formula; symmetry; theory; result
HfWO5; C2/c; ML-hybrid DFT (HSE06); high-frequency relative permittivity 3.57
PF3; P213; ML-DFT (r2SCAN); high-frequency relative permittivity 2.03
NaInGeF6; P-6; ML-r²SCAN and HSE06; high-frequency relative permittivity 2.42
Zr2BeZn6O11; Pna21; ML-DFT (r2SCAN); high-frequency relative permittivity 4.10
In4SiO8; R-3; ML-r²SCANh; high-frequency relative permittivity 3.90
Ra2InO3F; P4/nmm; ML-DFT (r2SCAN); r2SCAN electronic dielectric constant 3.74
Be5Zn5Te4Se4S2; P63mc; ML-DFT (r2SCAN); r2SCAN electronic dielectric constant 6.42
Sr8Mo2S3O9; P4/mnc; ML-hybrid DFT (HSE06); high-frequency relative permittivity 4.37
TaBr4; C2/m; ML-r²SCAN and r²SCAN+rVV10; high-frequency relative permittivity 4.98
ErAg2RhSe4; R-3m; ML-hybrid DFT (HSE06); high-frequency relative permittivity 11.0
MgZnSi2O6; R3; ML-DFT (r2SCAN); high-frequency relative permittivity 3.27
CrSbSe; P21/c; ML-r²SCAN and HSE06; high-frequency relative permittivity 15.3